Calculated results with some random noise added

Calculations on the 1NN complex of one Li atom in place of a host Al atom with substitutional Y on the Al site in wurtzite AlN with approximate HSE06 (remark: the host may rearrange around Li_Al–Y_Al(+1)) yield a complex binding energy, Li_Al(+1) + Y_Al(0) → Li_Al–Y_Al(+1) of 0.96 eV. With approximate r2SCAN, we obtain for interstitial Sb diffusion in SiGe (F-43m) (ordered zinc-blende, charge +1) (remark: In r2SCAN a form with the displaced host atom further from the guest, or the host further rearranged, lies up to 0.2 eV below the lowest compact form; In r2SCAN the search met a form with two or more host atoms on other elements' sites, 1.3 eV under the path's top) a long-range migration barrier (in all three dimensions) of 0.9 eV. With approximate HSE06, we obtain for a nearest-neighbor pair of a nitrogen atom occupying a carbon site and germanium on the carbon site in C (Fd-3m) a complex binding energy, Ge_C(0) + N_C(+1) → Ge_C–N_C(+1) of 0.95 eV. Calculations on a V_W vacancy in 2H-WS2 (P63/mmc) with approximate HSE06 yield a ε(-1/-2) − E_V of 0.49 eV. With approximate r2SCAN, we obtain for the Cu interstitial [+1] in polar orthorhombic HfO2 a hopping barrier for long-range diffusion (along [0 0 1]) of 0.93 eV. With approximate HSE06, we obtain for Ga in place of one Hf atom paired with substitutional Y on the Hf sublattice in HfZrO4 (Pc) (an ordered alloy) (remark: the host may rearrange around Ga_Hf–Y_Hf(0)) a binding energy in the neutral charge state of 0.42 eV. Calculations on N occupying one O site directly beside substitutional Hf on the Y site in cubic Y2O3 with approximate HSE06 yield a reaction energy gain for Hf_Y(+1) + N_O(0) → Hf_Y–N_O(+1) of 0.04 eV. Calculations on gold hopping via vacancies in Ag (Fm-3m) (fcc, on Ag's site, paired with a vacancy of Ag) with approximate r2SCAN yield a diffusion barrier (in all three dimensions) of 0.24 eV. With approximate HSE06, we obtain for C on Si's site next to Ti on Si's site in 4H-SiC a binding energy (positive if they attract) (C_Si(0) + Ti_Si(-1) → C_Si–Ti_Si(-1)) of 0.45 eV. Calculations on a vacancy of O next to a vacancy of Si in HfSiO4 (I41/amd) with approximate HSE06 (remark: v_O–v_Si can rearrange into a lower defect) yield a -2/-3 ionization level above the VBM of 6.03 eV. Calculations on substitutional Be on the In site paired with Mg at a site normally held by In at nearest-neighbour distance in zinc-blende InP (F-43m) with approximate HSE06 yield a transition level above valence band (0/-2) of 0.22 eV. With approximate HSE06, we obtain for Al in place of one Zn atom paired with substitutional Cl on the Te sublattice in zinc-blende ZnTe (remark: the host may rearrange around Al_Zn–Cl_Te(0); Al_Zn–Cl_Te can rearrange into a lower defect) a binding energy with pair and constituents neutral of 1.9 eV. Calculations on titanium on the silicon site in β-Si3N4 with approximate HSE06 yield a thermodynamic -1/-2 level above the valence band of 5.86 eV. Calculations on interstitially diffusing B carrying total charge -1 in ZrSiO4 (zircon-type) with approximate r2SCAN yield a migration barrier (in all three dimensions) of 1.25 eV. Calculations on migration of interstitial Br in WSe2 (P63/mmc) (bulk 2H, charge -1) with approximate r2SCAN (remark: r2SCAN's barrier changed by -0.36 eV from the smaller supercell to the larger, so it may not be converged in the cell's size) yield an energy barrier for diffusion (excluding formation) (within the (0 0 1) plane) of 1.41 eV. With approximate HSE06, we obtain for the nearest-neighbour pair of a single Cl atom replacing O and substitutional Na on the Cu site in cuprite Cu2O a binding energy for E_F pinned at the valence band's top of 0.14 eV. Calculations on Hf at a site normally held by La and Si occupying one La site on neighbouring sites in hexagonal La2O3 (P-3m1) with approximate HSE06 (remark: the host may rearrange around Hf_La–Si_La(0); Hf_La–Si_La(-2) has rearranged away from the named sites; the host may rearrange around Hf_La–Si_La(-2)) yield a 0/-2 transition level relative to the CBM (downward) of 0.79 eV. Calculations on C in place of one N atom paired with Li substituting for Ga in wurtzite GaN with approximate HSE06 (remark: C_N–Li_Ga can rearrange into a lower defect) yield an energy of the +1/-2 transition above the valence band top of 1.46 eV. Calculations on vacancy-assisted Ru on Zr sites (with V_Zr) in ZrN (Fm-3m) (rock-salt) with approximate r2SCAN (remark: The lowest form has the vacancy as far from the guest as the definition allows, so they may repel, and be kept together only by the definition) yield a migration energy (in all three dimensions) of 2.92 eV. With approximate HSE06, we obtain for N substituting for O in anatase TiO2 (I41/amd) (remark: the host may rearrange around N_O(+7); N_O(+7) may not be converged) an energy of the +7/+5 transition above the valence band top of 1.47 eV. Calculations on Ga on Al's site next to Hf on Al's site in theta-Al2O3 with approximate HSE06 yield a pair binding energy at total charge +1 of -0.22 eV. With approximate HSE06, we obtain for a H atom at an interstitial site beside a vacant As site in zinc-blende AlAs a transition level above valence band (-1/-2) of 1.8 eV. Calculations on Ti substituting for Ga next to an O atom at an interstitial site in beta-Ga2O3 with approximate HSE06 yield a E(+2/+1) − E_VBM of 1.34 eV. With approximate r2SCAN, we obtain for migration of interstitial Al in ZnSe (F-43m) (zinc-blende, charge +3) (remark: In r2SCAN a form with the displaced host atom further from the guest, or the host further rearranged, lies up to 0.2 eV below the lowest compact form) a migration energy (in all three dimensions) of 1.53 eV. With approximate HSE06, we obtain for an empty B lattice site as a nearest neighbour of Be occupying one B site in zinc-blende BAs a position of the -1/-2 level above the VBM of 0.78 eV. Calculations on N on O's site next to Zn on Ga's site in crystalline InGaZnO4, with Ga and Zn ordered in rows with approximate HSE06 (remark: N_O–Zn_Ga(+3) may not be converged; N_O(+4) may not be converged) yield a reaction energy gain for N_O(+4) + Zn_Ga(-1) → N_O–Zn_Ga(+3) of 1.84 eV. Calculations on the Si-on-Zr substitution paired with Ta substituting for Zr at nearest-neighbour distance in monoclinic ZrO2 (P21/c) with approximate HSE06 yield a +2/+1 charge-state transition energy above the VBM of 0.52 eV. Calculations on substitutional Ge on the Si site immediately neighbouring one S atom in place of a host O atom in α-quartz SiO2 with approximate HSE06 (remark: the host may rearrange around Ge_Si–S_O(-2)) yield a -1/-2 ionization level above the VBM of 6.48 eV. With approximate HSE06, we obtain for a missing Si atom beside S at a Si site in diamond cubic Si a pair binding energy (S_Si(+1) + v_Si(0) → S_Si–v_Si(+1)) of 2.47 eV. Calculations on diffusing Mn interstitials in charge state +2 in zinc-blende GaAs (unpaired electrons: 5) with approximate HSE06 yield a diffusion barrier (in all three dimensions) of 0.58 eV. With approximate HSE06, we obtain for substitutional Ti on the Be sublattice diffusing with a Be vacancy, q = 0 in BeO (P63mc) (wurtzite) a kinetic barrier to long-range diffusion (within the (0 0 1) plane) of 2.63 eV. Calculations on B on Mg's site next to a vacancy of O in rock-salt MgO with approximate HSE06 (remark: B_Mg–v_O can rearrange into a lower defect) yield a position of the +2/+1 level above the VBM of 3.76 eV.